ML estimates:

Calculations on migration of the Ag interstitial in AgIrMg<sub>2</sub>S<sub>4</sub> (I-42m, tetragonal) (ion charge: 1, path: the easiest) with ML-HSE06 on a learned potential's paths yield a migration barrier of 0.15 eV.

With ML-r²SCAN on a learned potential's paths, we obtain for Yb migration by the vacancy mechanism in Yb6Y2O (Fm-3m) (path: the easiest) a migration barrier of 0.63 eV.

Calculations on Al vacancy migration in Al<sub>3</sub>Sc (P6<sub>3</sub>/mmc, hexagonal) (path: the easiest) with ML-r²SCAN on a learned potential's paths yield a migration barrier of 0.86 eV.

Calculations on O vacancy migration in HfNi<sub>2</sub>O<sub>4</sub> (Fd-3m, cubic) (ion charge: -2, path: the easiest) with ML-r²SCAN+U on a learned potential's paths yield a migration barrier of 0.90 eV.

With ML-r²SCAN on a learned potential's paths, we obtain for B vacancy migration in B<sub>2</sub>Ir<sub>5</sub>Mg<sub>2</sub>Pt (P4/mbm, tetragonal) (path: the easiest) a migration barrier of 2.69 eV.

Calculations on Si vacancy migration in GeSe<sub>4</sub>Si<sub>3</sub> (P2<sub>1</sub>/m, monoclinic) (path: the easiest) with ML-r²SCAN on a learned potential's paths yield a migration barrier of 1.10 eV.

With ML-r²SCAN on a learned potential's paths, we obtain for Zn migration by the vacancy mechanism in NbZn4 (Imma) (path: the easiest) a migration barrier of 0.41 eV.

With ML-r²SCAN on a learned potential's paths, we obtain for Sc migration by the vacancy mechanism in Sc3IrO7 (Cmcm) (charge: 3, path: the easiest) a migration barrier of 1.59 eV.

With ML-r²SCAN on a learned potential's paths, we obtain for migration of the O interstitial in La<sub>2</sub>O<sub>4</sub>Sr (Pnma, orthorhombic) (ion charge: -2, path: the easiest) a migration barrier of 0.83 eV.

Calculations on migration of the C interstitial in C<sub>4</sub>Os<sub>3</sub>Ru (I4/mmm, tetragonal) (path: the easiest) with ML-r²SCAN on a learned potential's paths yield a migration barrier of 0.89 eV.

With ML-r²SCAN on a learned potential's paths, we obtain for S migration by the vacancy mechanism in In3PS2 (P-3m1) (path: the easiest) a migration barrier of 1.45 eV.

Calculations on Pb vacancy migration in K<sub>2</sub>O<sub>6</sub>PbU (Fm-3m, cubic) (ion charge: 1, path: the easiest) with ML-HSE06 on a learned potential's paths yield a migration barrier of 2.68 eV.

Calculations on migration of the Zn interstitial in S<sub>5</sub>Y<sub>2</sub>Zn<sub>2</sub> (C2/c, monoclinic) (ion charge: 3, path: the easiest) with ML-HSE06 on a learned potential's paths yield a migration barrier of 0.80 eV.

Calculations on Li vacancy migration in Al<sub>2</sub>Li<sub>2</sub>O<sub>6</sub>Si (C222, orthorhombic) (ion charge: 3, path: the easiest) with ML-HSE06 on a learned potential's paths yield a migration barrier of 0.75 eV.

Calculations on O vacancy migration in O<sub>5</sub>Rb<sub>2</sub>Si<sub>2</sub> (C2/c, monoclinic) (ion charge: -2, path: the easiest) with ML-r²SCAN on a learned potential's paths yield a migration barrier of 0.71 eV.

Calculations on migration of the S interstitial in Cu<sub>2</sub>S<sub>2</sub>SnTe (Imm2, orthorhombic) (path: the easiest) with ML-r²SCAN+rVV10 on a learned potential's paths yield a migration barrier of 0.44 eV.

With ML-HSE06 on a learned potential's paths, we obtain for Ba migration by the vacancy mechanism in Ba2GeO4 (Pnma) (charge: 2, path: the easiest) a migration barrier of 1.33 eV.

With ML-r²SCAN on a learned potential's paths, we obtain for O vacancy migration in Ga<sub>3</sub>O<sub>12</sub>Sb<sub>2</sub>Ta (P2<sub>1</sub>, monoclinic) (ion charge: -2, path: the easiest) a migration barrier of 1.33 eV.

With ML-r²SCAN on a learned potential's paths, we obtain for Mg migration by the interstitial mechanism in CaYMg2 (P4/mmm) (path: the easiest) a migration barrier of 0.23 eV.

Calculations on O migration by the vacancy mechanism in Pm2HfTi3O11 (P21) (charge: -2, path: the easiest) with ML-r²SCAN on a learned potential's paths yield a migration barrier of 0.59 eV.

Calculations on migration of the Br interstitial in Br<sub>2</sub>Ca (Pnma, orthorhombic) (ion charge: -1, path: the easiest) with ML-HSE06 on a learned potential's paths yield a migration barrier of 0.04 eV.

With ML-r²SCAN+U on a learned potential's paths, we obtain for Al migration by the interstitial mechanism in Mn2Al2O7 (Fd-3m) (charge: 3, path: the easiest) a migration barrier of 1.68 eV.

Calculations on migration of the S interstitial in MgS<sub>2</sub>Zn (Pca2<sub>1</sub>, orthorhombic) (path: the easiest) with ML-HSE06 on a learned potential's paths yield a migration barrier of 0.58 eV.

With ML-HSE06 on a learned potential's paths, we obtain for K migration by the vacancy mechanism in K2RuONI5 (Pnma) (charge: 1, path: the easiest) a migration barrier of 0.54 eV.